Estimates, from a fitted model

Columns: ML-estimated thermal conductivity k [W/(m K)]; ML-estimated Debye temperature Θ_D [K]; ML-estimated heat of formation [eV/atom]
SAgSb is 0.77 162 -0.15
LaZnO₃ is 4.2 400 -2.74
CsScS₂ is 1.8 288 -2.01
LiSiSe₃ is 1.9 207 -0.80
Na₀.₅K₁.₅CuF₄ is 1.9 350 -2.60
As₂Pr₄Te₃ is 1.3 224 -1.70
Eu₂CrS₆ is 2.2 267 -1.45
SmAsS₃ (Pna2₁, orthorhombic) is 0.9 263 -1.28
Li₀.₉₆Cs₀.₀₄I is 0.9 188 -1.43
Na2ZrTeO6 is 3.7 577 -2.32
Ca₀.₈₅Sr₀.₁₅F₂ is 4.5 474 -4.24
CsScSb is 1.7 159 -0.73
RbTl₃Se₄O₁₁ is 0.79 187 -1.06
Li₅Yb₂Hf₂SbO₁₂ is 3.0 461 -3.00
BaLa₂Se₄ (Pnma, orthorhombic) is 1.1 217 -2.31
MoNd6O12 is 1.8 393 -3.42